Estimated by a model fitted to DFT

LaAlO3 (R-3c), vanadium migration by the interstitial mechanism, rhombohedral, charge +5 | estimated r2SCAN meta-GGA | migration barrier: 2.78 eV
4H-SiC (P63mc), O on C's site next to Ti on C's site | surrogate HSE06 hybrid DFT | binding energy (> 0 is attractive) for O(C)× + Ti(C)′ -> (O(C)-Ti(C))′: 1.41 eV
monoclinic HfO2 (P21/c), Br on O's site next to a vacancy of Hf | surrogate HSE06 hybrid DFT (remark: shallow levels aren't counted) | (−1/−3) transition level above the valence band: 2.42 eV
C-type Y₂O₃, interstitial hydrogen next to a carbon-on-oxygen substitution | estimated HSE06 hybrid DFT | binding energy (> 0 is attractive) for C(O)•• + Hᵢ• -> (C(O)-Hᵢ)•••: 1.6 eV
molybdenite (MoS₂) (#194), fluorine-on-sulfur substitution next to a boron-on-molybdenum substitution | ML-HSE06 hybrid DFT | binding energy (> 0 is attractive) for B(Mo)′′ + F(S)× -> (B(Mo)-F(S))′′: 1.64 eV
diamond cubic Si (Fd-3m), Au on Si's site next to Pt on Si's site | ML-predicted HSE06 hybrid DFT (remark: shallow levels aren't counted) | (−1/−2) double acceptor level below the conduction band: 0.1 eV
GaN (#186), interstitial silver (Agᵢ) diffusion, wurtzite, charge state +2 | ML-predicted r2SCAN meta-GGA | migration barrier: 0.84 eV
Ga2O3 (C2/m), Ta migration by the vacancy mechanism, β-phase, on Ga's site, paired with a vacancy of Ga, charge -1 | ML-r2SCAN meta-GGA | migration barrier: 2.71 eV